Machine-learning estimates, not calculations

ML-predicted r²SCAN+rVV10 gives W(100) [Im-3m] grown on Ag2F(10-10) [P-3m1] a W_sep of 3.2 J/m².
ML-predicted r²SCAN+rVV10 predicts that TlBr(100) [Pm-3m] grown on Cu3TaSe4(100) [P-43m] has a W_sep of 0.54 J/m².
ML-predicted r²SCAN+rVV10 predicts that Mo2N(001) [I41/amd] grown on Ho(0001) [P63/mmc] has a W_sep of 3.49 J/m².
ML-predicted r²SCAN+rVV10 predicts that Zr5Si3(10-10) [P63/mcm] grown on BiFeO3(11-20) [R3c] (remark: this method failed a lab check: work of separation) has a W_sep of 4.74 J/m².
ML-predicted r²SCAN+rVV10 gives Ho(0001) [P63/mmc] grown on CrCl3(0001) [R-3] (remark: this method failed a lab check: work of separation) a W_sep of 1.21 J/m².
ML-predicted r²SCAN+rVV10 predicts that RbDyO2(10-14) [R-3m] grown on K3AuO(110) [Pm-3m] has a W_sep of 0.43 J/m².
ML-predicted r²SCAN+rVV10 predicts that Sr2Nb2O7(010) [Cmc21] grown on ZnS(100) [F-43m] has a W_sep of 0.73 J/m².
ML-predicted r²SCAN+rVV10 predicts that Ag(001) on Mo-ended SrMoO3(001) (cubic perovskite structure) (remark: this method has passed no lab check, and failed one on pairs that react) has a W_sep of 1.27 J/m².
ML-predicted r²SCAN+rVV10 gives Tb(10-10) [P63/mmc] grown on B13C2(01-15) [R-3m] a W_sep of 4.61 J/m².
ML-predicted r²SCAN+rVV10 gives Fm-3m Li2S(110) on I4/mmm Ba2SnO4(001) a W_sep of 0.65 J/m².
ML-predicted r²SCAN+rVV10 predicts that Cd(0001) [P63/mmc] grown on Pd3B(001) [Pnma] has a W_sep of 2.26 J/m².
ML-predicted r²SCAN+rVV10 gives NbSb2(20-1) [C2/m] grown on Rb2HgO2(110) [I4/mmm] (remark: this method failed a lab check: work of separation) a W_sep of 0.61 J/m².
ML-predicted r²SCAN+rVV10 predicts that Co2MnGa(110) [Fm-3m] grown on LaPd3(111) [Pm-3m] has a W_sep of 3.07 J/m².
ML-predicted r²SCAN+rVV10 predicts that Cr(111) [Im-3m] grown on TiSi(001) [Pnma] has a W_sep of 3.19 J/m².
ML-predicted r²SCAN+rVV10 predicts that ScNbO4(110) [P2/c] grown on Ba3SiO5(112) [I4/mcm] has a W_sep of 1.18 J/m².
ML-predicted r²SCAN+rVV10 predicts that CuZn(110) on LiGaO2(100) (β-NaFeO2 structure) (remark: this method failed a lab check: a work of adhesion's change between two substrates) has a W_sep of 1.59 J/m².